Machine-learned estimates follow: all values approximate what the named method would give, and none is a calculation or measurement. Some random noise has been added.

Within the ML-predicted r2SCAN meta-GGA approximation, the work of separation (relaxed separated slabs minus the joined interface, per unit area, with the impurity on its preferred side) for Nb(110) deposited over a sheet density of 3.4e14 H atoms per cm² on polar orthorhombic hafnia-type ZrO2(210) (remark: not checked against measurements) takes the value 1.4 J m-2.
Density functional theory with ML-predicted HSE06 hybrid DFT puts the complex binding energy (positive = bound) for neutral defects for bismuth replacing gallium neighboring interstitial zirconium in cubic GaAs at about 1.2 eV.
For the binding energy (positive if they attract) (between neutral defects) of a F–Au defect pair (F_Si–Au_Si) in silicon, ML-predicted HSE06 hybrid DFT yields 1.97 eV.
At the ML-predicted r2SCAN meta-GGA level, the segregation energy for substitutional C in the interfacial region of PtSi/Ge(110) (remark: an idealized interface) is 0.0 eV.
The predicted binding energy (positive if they attract) (between neutral defects) for Mo at a substitutional site paired with a Pt interstitial (Mo_Si–Pt_i) in silicon-I, using ML-predicted HSE06 hybrid DFT, is about 1.7 eV.
The ML-predicted HSE06 hybrid DFT prediction for the pairing energy (> 0 is attractive) for neutral defects of a Br–Li defect pair (Br_{P}–Li_{i}) in zinc-blende gallium phosphide is 0.1 eV.
Using ML-predicted HSE06 hybrid DFT, we find that the Eb for neutral defects (positive = bound) for a Cu–F defect pair (Cu_i–F_i) in zinc-blende SiGe (No. 216, ordered mixed crystal) is about 0.9 eV.
The ML-predicted r2SCAN meta-GGA number for the relaxed separation work (lower of the values for leaving the impurity on the film or on the substrate) of Hf(0001) bonded to LiCl(001) with 1.4e15 N atoms per square centimetre in between (remark: not checked against measurements) is about 0.1 J m-2.
Using ML-predicted r2SCAN+rVV10, we find that the interfacial work of separation for Ag(111) on WB(112) with 3.5 Ti atoms per square nanometre between them (remark: this method has passed no lab check, and failed one on pairs that react) is about 2.73 J m-2.
Note that the ML-predicted HSE06 hybrid DFT association energy (energy cost of separating the pair) for neutral defects for the vacancy-Mn pair (Va_{Ga}–Mn_{Ga}) in zinc-blende gallium monoarsenide (F4̄3m) is about 0.92 eV.
For reference, the ML-predicted r2SCAN meta-GGA relaxed film-substrate work of separation for the CuZn(110)/Ni2Si(210) boundary decorated with Cr at a dose of 8.1e14 cm^-2 (remark: not checked against measurements) is about 2.8 J m-2.
Method: ML-predicted r2SCAN+rVV10; property: relaxed separation work (lower of the values for leaving the impurity on the film or on the substrate); structure: the Co(0001)/TiN(110) junction incorporating B at 4.8 atoms per nm² (remark: this method has passed no lab check, and failed one on pairs that react); value: 3.9 J m-2.
If you need the relaxed work of separation (impurity left on the energetically preferred surface) for an overlayer of Au(111) on Pd-terminated PdCoO2(0001) with 0.14 ML of S at the buried interface (remark: this method has passed no lab check, and failed one on pairs that react), ML-predicted r2SCAN+rVV10 gives 1.9 J m-2.
The ML-predicted HSE06 hybrid DFT data give the pairing energy (neutral defects, positive = bound) for Cd on Si's site next to Ta on Si's site in diamond cubic Si (Fd-3m) as 1.3 eV.
For CaF2(111) covered first with an amount of Si equivalent to 0.62 ML and then with Ta(110) (remark: this method failed a lab check: a work of adhesion's change between two substrates), the ML-predicted r2SCAN+rVV10 relaxed work of separation (impurity left on the energetically preferred surface) is 0.5 J m-2.
